Output of a DFT surrogate for materials that may not exist.

Calculations on orthorhombic LuCaNaF6 [Imm2, orthorhombic] with ML-HSE06 hybrid DFT yield an electronic permittivity of 2.13.
Calculations on amorphous lanthanum zirconium oxide (Zr/(La+Zr) = 0.21) with ML-r²SCAN+rVV10 (remark: a learned potential made the glass) yield a formation energy of -3.70 eV/atom.
Calculations on orthorhombic LiNdSe [Pnma, orthorhombic] with ML-r²SCAN+rVV10 yield a bulk modulus of 59 GPa.
With ML-r²SCAN+rVV10, we obtain for monoclinic SnZnAsP [Cc, monoclinic] (calculated at 300 K) an isotopically pure lattice thermal conductivity of 23.9 W/(m K).
Calculations on rhombohedral MoTeS [R3m, rhombohedral] with ML-r²SCAN+rVV10 (remark: without LO-TO splitting) yield a highest zone-center phonon of 416 cm⁻¹.
Calculations on BaSr7Ga40 [I4/mmm] with ML-r2SCAN meta-GGA yield a shear modulus of 27.9 GPa.
With ML-r2SCAN meta-GGA, we obtain for Pt3Mo on a SiO2 substrate (remark: a learned potential made the glass; this method failed a lab check) an effective work function of 4.88 eV.
Calculations on the GaSb(110)–ZrGa interface with ML-r2SCAN meta-GGA yield an interface energy of 0.61 J/m².
Calculations on the (210) surface of HoRhAl [Pnma] with ML-r2SCAN meta-GGA yield a work function of 3.74 eV.
Calculations on amorphous Sb25Al9Se55Ga11 with ML-r²SCAN+D3 (remark: a learned potential made the glass) yield an estimated gap without tail states of 1.69 eV.
Calculations on tetragonal ordered Ba0.75Ca0.25Se [P4/mmm, tetragonal] with ML-r²SCAN+rVV10 yield a hole mass of 0.83 m_e.
Calculations on a-Ga–Te–Se (41 at.% Ga, 31 at.% Te and 28 at.% Se) with ML-r²SCAN+rVV10 (remark: a learned potential made the glass) yield a Young's modulus of 33.7 GPa.
Calculations on tetragonal Bi4Sr10O3 [I4/mmm, tetragonal] with ML-r²SCAN+rVV10 (remark: without LO-TO splitting) yield a highest zone-center phonon of 309 cm⁻¹.
Calculations on monoclinic Pd2Ba6O [C2/c, monoclinic] with ML-HSE06 hybrid DFT yield an estimated band gap of 0.00 eV.
Calculations on amorphous zinc tellurium gallium silicon oxide (Te/(Zn+Te+Ga+Si) = 0.29, Ga/(Zn+Te+Ga+Si) = 0.26, Si/(Zn+Te+Ga+Si) = 0.1) with ML-r²SCAN+rVV10 (remark: a learned potential made the glass) yield a formation energy of -1.75 eV/atom.
Calculations on the (02-21) surface plane of rhombohedral ordered FeGe0.25Si0.75 [R3, rhombohedral] with ML-r2SCAN meta-GGA yield an adsorption energy of HCOO by r2SCAN of -2.06 eV.
With ML-HSE06 hybrid DFT, we obtain for the (110) surface plane of tetragonal Cd3SiO5 (tricadmium silicate) [P4/nmm, tetragonal] (from the bulk band edges) an ionization energy of 6.40 eV.
With ML-r2SCAN meta-GGA, we obtain for the Ge(111)–Ir2Si interface an interface energy of 0.61 J/m².
Calculations on the (010) surface plane of orthorhombic MgAg2S2 [Ibam, orthorhombic] with ML-r2SCAN meta-GGA yield an ionization energy of 5.80 eV.
Calculations on Nb on Hf's site in HfTiO4 [P2/c] with ML-HSE06 hybrid DFT (remark: further charges may be stable) yield a transition level above valence band (+1/0) of 3.40 eV.
Calculations on orthorhombic HfNaOF3 [Cmc21, orthorhombic] with ML-r²SCANh (remark: without LO-TO splitting) yield a highest zone-center phonon of 782 cm⁻¹.
With ML-r²SCAN+rVV10 with HSE06 band edges, we obtain for monoclinic ScTaO4(110) covered by cubic TaC(100), fit 2 (remark: this method failed a lab check) an electron barrier of 1.35 eV.
With ML-r2SCAN meta-GGA, we obtain for the Zr_Hf + Hf_Zr antisite pair in hexagonal Zr3Hf4N [P6322, hexagonal] (charge: 0) an energy to exchange two nearby atoms of 0.25 eV.
With ML-r2SCAN meta-GGA, we obtain for a dilute Ge solute in Zn [I4/mmm] a heat of solution from its element of 0.65 eV.